| Crystal | Symmetry | System | Theory | Result |
|---|---|---|---|---|
| rhombohedral RbLiWO4 | R3, #146 | - | ML-DFT-r2SCAN | elastic constant (C13) 20 GPa |
| rhombohedral Zr2Cr5Ag5Sn3S20 | R-3c, #167 | temp. 300 K | ML-DFT-r2SCAN | lattice thermal conductivity 1.76 W/(m K) |
| In2Mg3Sn | C2/c | - | ML-DFT-r2SCAN | rms Fermi velocity 10.2 ×10⁵ m/s |
| monoclinic Mo2Os3W5O25 | P21, #4 | - | ML-r²SCAN+rVV10 | magnetic moment 0.001 μB per atom |
| Sr2MgSi2S7 | C2 | - | ML-DFT-r2SCAN | total infrared intensity 4752 km/mol |
| orthorhombic La3GaTe6 | Cmc21, #36 | - | ML-DFT-r2SCAN | r2SCAN gap without the coupling 1.24 eV |
| orthorhombic MgZr2Ni4Si4 | Immm, #71 | - | ML-DFT-r2SCAN | mean interband ε2 from 800 to 2500 nm 26.7 |
| trigonal GdScW2N6 | P3m1, #156 | - | ML-DFT-r2SCAN | density 8.31 g/cm³ |